Rough figures, taken from calculations and perturbed at random.

If you need the ΔE<sub>v</sub> (NaTa<sub>0.25</sub>Nb<sub>0.75</sub>O<sub>3</sub> relative to LaAl<sub>0.5</sub>Sc<sub>0.5</sub>O<sub>3</sub>) for NaTa0.25Nb0.75O3/LaAl0.5Sc0.5O3 on NaTa0.25Nb0.75O3(001), approximate dielectric-dependent hybrid + spin-orbit coupling gives about -0.12 eV.
At the approximate r2SCAN (VASP, relaxed) level, the ΔSBH for electrons for Se for Si in the film (site 14, with 5 Ti and 2 Si as neighbours) at a contact of amorphous Ti0.50Si0.50 on Si, wide sample 6 is -0.05 eV.
The value we adopt for the approximate r2SCAN+rVV10 with HSE06 band edges Schottky barrier height for electrons of PaAs<sub>2</sub>(001) [P4/nmm] on Ga<sub>2</sub>AsP(001) [P-4m2] [zincblende (100)] (remark: this method failed a lab check: a barrier's change between two metals on one substrate) is about 1.7 eV.
Next is the N-doped Mo Σ3(110) twist GB (interstitial site 2), where approximate r2SCAN puts the mean segregation energy ΔE<sub>seg</sub> per point defect at -1.18 eV.
With approximate PBE0, the binding energy of the complex (positive means attraction) for (La<sub>Ca</sub>–Y<sub>Ca</sub>)<sup>1+</sup> formed from La<sub>Ca</sub><sup>0</sup> + Y<sub>Ca</sub><sup>1+</sup> for La on Ca's site next to Y on Ca's site in CaF2 (Fm-3m) is 0.38 eV.
Property: 3D migration barrier; system: diffusion of the Se<sub>S</sub>-Va<sub>S</sub> complex in ZnS (No. 216, zinc-blende, +2 charge state); approximate r2SCAN value: 1.88 eV.
In this work, the energy to transfer the dopant from the Si<sub>0.25</sub>Ge<sub>0.75</sub> interior to the interface for the Li interstitial at the interface between the Ge layer and the underlying Si<sub>0.25</sub>Ge<sub>0.75</sub>(001) (sheet concentration of 1.59×10¹⁴ atoms/cm²) (remark: the alloy is an ordered stand-in) at the approximate HSE06 level is about 0.1 eV.
As for F migration by the interstitial mechanism in HfO2 (P21/c, monoclinic, charge +1) (remark: The r2SCAN search in 96 sites also met a path whose top is at only about 1.8 eV; At the highest saddle the closed shell isn't the lowest electronic state; If the spin changes on the way, to 2 unpaired electrons, the barrier in r2SCAN could be as low as 1.86 eV; If the spin changes on the way, to 2 unpaired electrons, the barrier in HSE06 could be as low as 2.31 eV), the 3D migration energy E<sub>m</sub> (upper bound) with approximate r2SCAN comes out at 2.27 eV.
Note on CdTe/Hg<sub>x</sub>Mg<sub>1−x</sub>Te (x = 0.6875), strained to CdTe (001): ΔE<sub>c</sub> (Hg<sub>0.6875</sub>Mg<sub>0.3125</sub>Te relative to CdTe) with approximate HSE06 + spin-orbit coupling is -0.40 eV.
With approximate HSE06, the substitutional impurity energy in the bulk of the silicon, referenced to the principal interfacial site for Si<sub>0.5</sub>Ge<sub>0.5</sub> on (110) Si with Sb substitution for either Ge or Si at the interface (sheet concentration of 1.19×10¹⁴ atoms/cm²) (remark: the alloy is an ordered stand-in) is about -0.02 eV.
